These calculated values have been blurred a little, so none is exact

formula; space group; case; method; remark; result
α-quartz SiO2; -; complex formed by substitutional C on the O site and substitutional Hf on the Si site; approximate DFT-HSE06; "C_O–Hf_Si(+1) may not be converged; the host may rearrange around C_O–Hf_Si(+1)"; association energy (C_O⁺ + Hf_Si⁰ → (C_O–Hf_Si)⁺, isolated defects minus complex) 0.96 eV
HfO2; Pca21; complex formed by substitutional Sc on the Hf site and substitutional Sr on the Hf site; approximate DFT-HSE06; -; association energy (Sc_Hf⁻ + Sr_Hf²⁻ → (Sc_Hf–Sr_Hf)³⁻, isolated defects minus complex) -0.2 eV
α-Al2O3; R-3c; F on O's site next to a vacancy of Al; approximate DFT-HSE06; v_Al can rearrange into a lower defect; association energy (neutral pair from neutral constituents, isolated defects minus complex) 7.59 eV
4H-SiC; -; complex formed by substitutional P on the Si site and substitutional vanadium on the Si site; approximate DFT-HSE06; -; association energy (neutral pair from neutral constituents, isolated defects minus complex) 1.51 eV
ordered Hf0.5Zr0.5O2; Pc; complex formed by substitutional Ga on the Hf site and substitutional Sc on the Hf site, long-range-ordered alloy; approximate DFT-HSE06; the host may rearrange around Ga_Hf–Sc_Hf(0); association energy (neutral pair from neutral constituents, isolated defects minus complex) 0.97 eV
wurtzite AlN; P63mc; B on Al's site next to a vacancy of N; approximate DFT-HSE06; B_Al–v_N can rearrange into a lower defect; association energy (B_Al⁰ + V_N³⁺ → (B_Al–V_N)³⁺, isolated defects minus complex) 2.22 eV
α-GaN; -; complex formed by substitutional Cd on the Ga site and substitutional Fe on the Ga site; approximate DFT-HSE06; -; association energy (neutral pair from neutral constituents, isolated defects minus complex) -0.07 eV